Approximate values: calculated results with some random noise added.

According to approximate HSE06 with spin–orbit coupling, the ΔE_seg (bulk reference) for the S-on-Si defect in atomic layer 3 (site 5, next to 4 Si atoms) of the Si/amorphous Ti0.50Si0.50 junction, wide sample 7 equals -1.28 eV.
For S substituting for Ge in plane 1 at the interface of amorphous Ti0.50(Si,Ge)0.50 on Si0.5Ge0.5 (site 3, with 1 Ti, 2 Ge and 1 Si neighbors, sample 20), the approximate r2SCAN (VASP, relaxed) ΔE_seg (bulk reference) is about -2.10 eV.
The entry for S substituting for Ge in plane 1 at the interface of amorphous Ti0.50(Si,Ge)0.50 on Si0.5Ge0.5 (site 3, with 3 Ti, 2 Ge and 1 Si neighbors, sample 2) records the approximate HSE06 with spin–orbit coupling ΔE_seg (bulk reference) as -2.5 eV.
Q: What is the approximate r2SCAN (Ansatz, on VASP's structure) ΔE_seg (bulk reference) for P for Si in plane 3 (site 3, with 4 Si as neighbours) at a contact of amorphous Co0.50Si0.50 on Si, sample 2? A: -0.87 eV.
The approximate r2SCAN (VASP, relaxed) data give the ΔE_seg (bulk reference) for Sb in a void on the film side of the a-Ti0.62(Si,Ge)0.38/Si0.5Ge0.5 interface (sample 1, site 3, coordinated by 3 Ti, 3 Ge and 3 Si) as -0.6 eV.
Approximate r2SCAN (VASP, relaxed) predicts the ΔE_seg (bulk reference) for S in a void of the film (site 3, with 3 Ti, 3 Ge and 2 Si as neighbours) at a contact of amorphous Ti0.50(Si,Ge)0.50 on Si0.5Ge0.5, sample 5 to be -3.14 eV.
Approximate HSE06 (Ansatz, unrelaxed) predicts the ΔE_seg (bulk reference) for silicon contacted by amorphous Ti0.50Si0.50 (sample 7) with B in place of Si at site 3 of plane 3 (4 neighboring Si atoms) to be -0.55 eV.
Q: What is the approximate r2SCAN (VASP, unrelaxed) ΔE_seg (bulk reference) for sample 3 of silicon contacted by amorphous Pt0.50Si0.50 with the Si atom at site 1 of plane 1 (adjacent to 2 Pt and 2 Si) replaced by P? A: -1.05 eV.
